Calculated results with some random noise added

{"formula": "AlN", "case": "cadmium-for-aluminum substitution (CdAl)", "xc": "approximate HSE06", "transition level ε(+/0) measured from the VBM [eV]": 0.32}
{"formula": "ordered Hf₀.₅Zr₀.₅O₂", "sg": "No. 7", "case": "aluminum-for-hafnium substitution next to a tantalum-for-hafnium substitution (AlHf–TaHf), modeled as an ordered alloy", "xc": "approximate HSE06", "remark": "some electrons of Al_Hf–Ta_Hf(-4) may be the host's own; Al_Hf–Ta_Hf(-4) may not be converged; some electrons of Al_Hf–Ta_Hf(-5) may be the host's own; Al_Hf–Ta_Hf(-5) may not be converged", "transition level ε(4−/5−) measured from the VBM [eV]": 5.64}
{"formula": "zircon-type HfSiO₄", "case": "nitrogen-for-oxygen substitution next to a phosphorus-for-silicon substitution (NO–PSi)", "xc": "approximate HSE06", "remark": "N_O–P_Si(+6) may not be converged; N_O–P_Si(+5) may not be converged; the host may rearrange around N_O–P_Si(+6)", "transition level ε(6+/5+) measured from the VBM [eV]": 0.63}
{"formula": "monoclinic Ga₂O₃", "case": "iron-for-gallium substitution next to a zinc-for-gallium substitution (FeGa–ZnGa)", "xc": "approximate HSE06", "transition level ε(0/−) measured from the VBM [eV]": 1.33}
{"formula": "alpha-quartz SiO₂", "case": "fluorine-for-oxygen substitution next to a fluorine-for-oxygen substitution (FO–FO)", "xc": "approximate HSE06", "transition level ε(2+/0) measured from the VBM [eV]": 3.66}
{"formula": "o-HfO₂", "sg": "No. 29", "case": "carbon-for-oxygen substitution next to a tantalum-for-hafnium substitution (CO–TaHf)", "xc": "approximate HSE06", "transition level ε(−/3−) measured from the VBM [eV]": 5.17}
{"formula": "theta-Al₂O₃", "case": "fluorine-for-oxygen substitution next to a gallium-for-aluminum substitution (FO–GaAl)", "xc": "approximate HSE06", "transition level ε(+/−) measured from the VBM [eV]": 5.06}
{"formula": "bixbyite In₂O₃", "sg": "No. 206", "case": "fluorine interstitial next to a fluorine interstitial (Fᵢ–Fᵢ)", "xc": "approximate HSE06", "remark": "F_i–F_i(0) can rearrange into a lower defect; F_i–F_i can rearrange into a lower defect", "transition level ε(0/−) measured from the VBM [eV]": 1.33}
{"formula": "cubic Y₂O₃", "sg": "No. 206", "case": "germanium-for-yttrium substitution next to a native oxygen interstitial (Ge_Y–Oᵢ)", "xc": "approximate HSE06", "transition level ε(2+/+) measured from the VBM [eV]": 0.78}
{"formula": "tetragonal SrTiO₃", "case": "oxygen–titanium divacancy (VO–VTi)", "xc": "approximate HSE06", "remark": "sensitive to the host's soft mode; the perfect host can distort, which the reference lacks; the host may rearrange around v_O–v_Ti(+1)", "transition level ε(+/2−) measured from the VBM [eV]": 1.56}
{"formula": "ZnO", "case": "silver-for-zinc substitution next to a zinc vacancy (AgZn–VZn)", "xc": "approximate HSE06", "transition level ε(2−/3−) measured from the VBM [eV]": 2.78}
{"formula": "molybdenite (MoS₂)", "sg": "No. 194", "case": "fluorine-for-sulfur substitution next to a hydrogen interstitial (F_S–Hᵢ)", "xc": "approximate HSE06", "transition level ε(2+/0) measured from the VBM [eV]": 0.22}
{"formula": "β-Si₃N₄", "sg": "No. 176", "case": "hafnium-for-silicon substitution next to a phosphorus-for-silicon substitution (HfSi–PSi)", "xc": "approximate HSE06", "transition level ε(−/3−) measured from the VBM [eV]": 4.76}
{"formula": "zinc-blende BAs", "case": "arsenic–boron divacancy (VAs–VB)", "xc": "approximate HSE06", "remark": "v_As–v_B(-1) can rearrange into a lower defect; v_As–v_B can rearrange into a lower defect", "transition level ε(0/−) measured from the VBM [eV]": 0.28}
{"formula": "GaP", "case": "gallium vacancy next to a hydrogen interstitial (V_Ga–Hᵢ)", "xc": "approximate HSE06", "transition level ε(−/2−) measured from the VBM [eV]": 0.98}
{"formula": "4H-SiC", "case": "aluminum-for-silicon substitution next to a boron-for-silicon substitution (AlSi–BSi)", "xc": "approximate HSE06", "transition level ε(−/2−) measured from the VBM [eV]": 1.06}
{"formula": "MgO", "sg": "Fm-3m", "case": "Sc on Mg's site next to a vacancy of Mg", "xc": "approximate HSE06", "transition level ε(0/−) measured from the VBM [eV]": 0.7}
{"formula": "monoclinic ZrO₂", "sg": "No. 14", "case": "lanthanum-for-zirconium substitution next to a tantalum-for-zirconium substitution (LaZr–TaZr)", "xc": "approximate HSE06", "remark": "the host may rearrange around La_Zr–Ta_Zr(+2)", "transition level ε(2+/+) measured from the VBM [eV]": 0.69}
{"formula": "GaN", "case": "manganese-for-gallium substitution next to a fluorine interstitial (Mn_Ga–Fᵢ)", "xc": "approximate HSE06", "remark": "Mn_Ga–F_i can rearrange into a lower defect", "transition level ε(2+/+) measured from the VBM [eV]": 0.35}
{"formula": "Si2N2O", "sg": "Cmc21", "case": "vacancy of O next to a vacancy of Si", "xc": "approximate HSE06", "transition level ε(−/2−) measured from the VBM [eV]": 2.71}
{"formula": "α-quartz GeO2", "sg": "P3121", "case": "F on O's site next to a vacancy of Ge", "xc": "approximate HSE06", "remark": "a lower state of F_O–v_Ge(+2) may be missing; F_O–v_Ge(+1) can rearrange into a lower defect; F_O–v_Ge can rearrange into a lower defect", "transition level ε(2+/+) measured from the VBM [eV]": 2.11}
{"formula": "Si", "case": "silicon vacancy next to a lithium interstitial (V_Si–Liᵢ)", "xc": "approximate HSE06", "remark": "the atom fills the vacancy", "transition level ε(+/0) measured from the VBM [eV]": 0.22}
{"formula": "c-BN", "case": "nitrogen vacancy next to a hydrogen interstitial (V_N–Hᵢ)", "xc": "approximate HSE06", "remark": "the atom fills the vacancy; v_N–H_i can rearrange into a lower defect", "transition level ε(2+/+) measured from the VBM [eV]": 3.06}
{"formula": "CuAu-I ordered InGaAs2", "sg": "P-4m2", "case": "In vacancy, an ordered alloy", "xc": "approximate HSE06", "remark": "v_In can rearrange into a lower defect", "transition level ε(0/−) measured from the VBM [eV]": -0.04}